Approximate values from a learned model for known or invented materials (not simulated directly).

ML-r²SCAN gives the ZnCo₃(011) surface in #71 a surface energy γ of 2.1 J m-2. ML-r²SCAN gives largely disordered CaZr on top of amorphous ZrO₂ (remark: a learned potential made the glass; this method failed a lab check) an effective work function of 3.5 eV.